Machine-learning estimates, not calculations

At the surrogate r²SCAN+rVV10 level, TaS3(10-1) (P21/m) grown on ZrH2(112) (I4/mmm) shows a work of separation of 2.16 J/m².

At the surrogate r²SCAN+rVV10 level, I4/mcm CuAl2(110) on Fm-3m Ag(100) shows a work of separation of 2.1 J/m².

According to surrogate r²SCAN+rVV10, Cs2TeBr6(100) (Fm-3m) grown on KI(100) (Fm-3m) has a work of separation of 0.14 J/m².

According to surrogate r²SCAN+rVV10, Fm-3m Cu(100) on P4/mmm K2PtCl4(001) (remark: this method failed a lab check: work of separation) has a work of separation of 0.21 J/m².